crystal, symmetry, theory, static k value
Ta₂Nb₃As₅O₂₅, No. 15, ML-HSE06, 18